Properties predicted by machine learning for materials that may not exist.

Calculations on orthorhombic BaCa₂O₃ (Immm) (temperature: 300 K) with ML-r²SCAN yield a κL (isotopically pure) of 5 W m⁻¹ K⁻¹. With ML-r²SCAN, we obtain for triclinic KBaPuO₄ (P1̄) (temperature: 300) a mean κ_lat at 300 K with no phonon–isotope scattering (r2SCAN phonon BTE) of 1.8 W m⁻¹ K⁻¹. With ML-r2SCAN+rVV10, we obtain for CsCuTiSeS2 (Cmc21) a mean κ_lat at 300 K with no phonon–isotope scattering (r2SCAN phonon BTE) of 2.0 W m⁻¹ K⁻¹. With ML-r²SCAN, we obtain for orthorhombic SrDyCuSe₃ (Pnma) (temperature: 300) a mean κ_lat at 300 K with no phonon–isotope scattering (r2SCAN phonon BTE) of 1.6 W m⁻¹ K⁻¹. With ML-r2SCAN+rVV10, we obtain for monoclinic Ba₂CaGa₂P₄ (C2/m) (temperature: 300 K) a κL (isotopically pure) of 3.0 W m⁻¹ K⁻¹. Calculations on Fe2Se3 (Imm2) (temperature: 300) with ML-r²SCAN yield a mean κ_lat at 300 K with no phonon–isotope scattering (r2SCAN phonon BTE) of 4 W m⁻¹ K⁻¹. Calculations on KBaCaMg2Bi3 (Pm) (at 300 K) with ML-r²SCAN yield a κL (isotopically pure) of 1.4 W m⁻¹ K⁻¹. Calculations on tetragonal InTiIrO₆ (P4₂nm) (temperature: 300) with ML-r²SCAN yield a mean κ_lat at 300 K with no phonon–isotope scattering (r2SCAN phonon BTE) of 9 W m⁻¹ K⁻¹. With ML-r²SCAN, we obtain for hexagonal LaBO₃ (P6₃22) (temperature: 300) a mean κ_lat at 300 K with no phonon–isotope scattering (r2SCAN phonon BTE) of 4 W m⁻¹ K⁻¹. With ML-r²SCAN, we obtain for tetragonal CsMgAs (P4/nmm) (temperature: 300 K) a κL (isotopically pure) of 2.8 W m⁻¹ K⁻¹. Calculations on orthorhombic CaSc₂O₄ (Pnma) with ML-r²SCAN yield a mean κ_lat at 300 K with no phonon–isotope scattering (r2SCAN phonon BTE) of 7 W m⁻¹ K⁻¹. With ML-r²SCAN, we obtain for orthorhombic AlCuGeTe₆Se (P2₁2₁2₁) a mean κ_lat at 300 K with no phonon–isotope scattering (r2SCAN phonon BTE) of 1.1 W m⁻¹ K⁻¹.